Estimates for ideal, clean interfaces

tetragonal BaMoO$_4$(101) covered by orthorhombic PtSi(011) was studied in ML-predicted r²SCAN+rVV10 (remark: this method failed a lab check: work of separation), where its ideal work of separation equals 0.83 J/m^2.